A fitted model's guesses for materials that may not exist (not first-principles results):

compound  symmetry  system  method  result
GaGeSe3  P-31m  -  ML-r2SCAN+rVV10  hole effective mass m_h* 0.8 m0
tetragonal Ba2Ca2OSe2F2  I4/mmm, tetragonal  -  ML-r2SCAN  hole effective mass m_h* 1.2 m0
orthorhombic SrB4O7  Pnma, orthorhombic  -  ML-r2SCAN  hole effective mass m_h* 5 m0
monoclinic Ba6Mg3Mn6CrAg3F44  P21/c, monoclinic  -  ML-r2SCAN+U  hole effective mass m_h* 24 m0
rhombohedral ordered Ba3.5Ca0.5PtO6  R32, rhombohedral  -  ML-r2SCAN  hole effective mass m_h* 2.9 m0
orthorhombic praseodymium tantalum oxide (Pr3TaO7)  Cmcm, orthorhombic  -  ML-r2SCAN+U  hole effective mass m_h* 2.1 m0
tetragonal titanium tin oxide (TiSnO3)  I4/m, tetragonal  -  ML-r2SCAN+rVV10  hole effective mass m_h* 1.0 m0
monoclinic BaReO4F  C2/m, monoclinic  -  ML-r2SCAN  hole effective mass m_h* 12 m0
monoclinic uranium tungsten oxide (UW5O16)  P2, monoclinic  -  ML-r2SCAN+U  hole effective mass m_h* 3.1 m0
ScNb3S6  P6322  -  ML-r2SCAN  hole effective mass m_h* 0.4 m0
Ba3LaSb3  P213  -  ML-r2SCAN+rVV10  hole effective mass m_h* 0.5 m0
Rb3MnO3Te  Pbca  -  ML-r2SCAN  hole effective mass m_h* 13 m0
triclinic Ag2Sc2S3Cl2  P-1, triclinic  -  ML-r2SCAN  hole effective mass m_h* 1.0 m0
BaMgSbH  P3m1  -  ML-r2SCAN+rVV10  hole effective mass m_h* 0.7 m0
orthorhombic BeIn4P4Se  Pmn21, orthorhombic  carriers: holes  ML-HSE06 with spin-orbit coupling where it matters, averaged at 300 K, over all directions  ⟨m_h*⟩ (HSE06) 0.5 m0
cubic intermetallic K2Pd  Fm-3m, cubic  -  ML-r2SCAN+rVV10  hole effective mass m_h* 8 m0